These calculated values have been blurred a little, so none is exact.

The approximate HSE06 + SOC functional places the hole barrier from the first layer into the second layer for the interface of GaAs with In0.0625Al0.625Ga0.3125As, coherently strained to (110)-oriented GaAs at 0.2 eV.
For interstitial O diffusion in zinc blende ZnTe (F-43m, cubic, q = 0), the approximate HSE migration barrier for 3D diffusion is 1.0 eV.
In approximate r2SCAN with HSE06 band edges, the hole barrier height associated with CaGe2 on Si(111) is 1.03 eV.
What does approximate HSE06 + SOC give for the segregation energy with respect to a bulk site of Ga for Si in the film (site 10, with 7 Ni and 2 Si as neighbours) at a contact of amorphous Ni0.50Si0.50 on Si, sample 3? -1.1 eV.
Density functional theory with approximate r²SCAN puts the segregation energy E_seg from the Al0.5Ga0.5As interior for Cd replacing Al or Ga at the interface of Al0.5Ga0.5As grown on GaAs(001) (0.78×10¹⁴ per cm²) at about -0.02 eV.
In this work, the metastable (3+/2+) charge transition level above the VBM for a pair made of a N atom occupying an O lattice site and an O vacancy defect (N_O–Vac_O) in c-indium(III) oxide at the approximate r²SCAN level is about -0.2 eV.
Property: complex binding energy for neutral pair from neutral constituents (isolated defects minus complex); system: a pair made of a Ga atom occupying an Al lattice site and a Ga atom occupying an Al lattice site (Ga_Al–Ga_Al) in θ-aluminum oxide (C2/m, monoclinic); approximate HSE value: -0.5 eV.
The approximate r2SCAN (VASP, relaxed) result for the segregation energy with respect to a bulk site of P_Si in the film at the a-Ti0.50(Si,Ge)0.50/Si0.5Ge0.5 interface (sample 15, site 2, neighbors: 1 Ti, 2 Ge, 2 Si) is about -0.49 eV.
What does approximate r²SCAN give for the (−/2−) charge transition level above the VBM of Ti on Hf's site next to Zr on Hf's site in HfO2 (Pca21)? 4.33 eV.
For F on O's site next to a vacancy of N in Si2N2O (Cmc21) (remark: F_O–v_N(0) can rearrange into a lower defect; F_O–v_N can rearrange into a lower defect), the approximate r²SCAN metastable (+/0) charge transition level above the VBM is 1.27 eV.
Using approximate HSE, we find that the metastable (2+/+) charge transition level above the VBM for P vacancy in zinc-blende InP (F-43m) is about -0.20 eV.
Next is Mn replacing Al or Ga at the interface of Al0.25Ga0.75As grown on GaAs(001) (1.56×10¹⁴ per cm²), where approximate HSE puts the E_rel (Ga site, GaAs interior, main interface site = 0) at -0.02 eV.
Going by approximate r²SCAN, the metastable (+/0) charge transition level above the VBM for a pair made of a S atom occupying an As lattice site and a Se atom occupying an As lattice site (S_As–Se_As) in ZB gallium arsenide (remark: the host may rearrange around S_As–Se_As(0)) should be about 1.04 eV.
For a system consisting of C on Si's site next to P on Si's site in 3C-SiC (F-43m), the approximate HSE complex binding energy for neutral pair from neutral constituents (isolated defects minus complex) is 0.10 eV.
When orthorhombic AlInN2(010) [wurtzite (10-10)]/monoclinic Ta2O5(100) is treated with approximate r2SCAN+rVV10 with HSE06 band edges, the electron barrier from the substrate into the film is -0.81 eV.
Approximate r2SCAN+rVV10 with HSE06 band edges | hexagonal BaAgP(10-10)/cubic CdTe(100) | electron barrier from the substrate into the film | 1.4 eV
[approximate HSE] The energy of the highest-lying transition state in which the impurity atom moves for N migration by the vacancy mechanism in AlAs (F-43m, zinc-blende, on As's site, paired with a vacancy of As, charge +1) is 3.21 eV.
